Estimates, from a fitted model

Each compound, then its ML-estimated energy gap [eV]
Tl3V0.02Ta0.98S4: 2.21
WCs2P2O9: 3.54
InSeS: 1.74
CuTmS3: 1.52
sulfur monoxide (SO): 3.51
YTiTa0.95Sb0.05O6: 3.64
Co2Sb12Br2O23: 2.45
Ga0.77In0.23Se: 1.80
Rb0.08Cs3.92SnMnCl12 (I41/amd): 2.35
Rb2Ba(SeO4)2: 5.03
Ba3NiMo4O16: 2.80
NaInSe0.92S1.08: 2.63
Rb0.05Cs1.95PtBr6: 1.84
Ca0.92Sr0.08O: 6.62
Cs0.3I6PtRb1.7: 1.28
NiCsO3: 1.34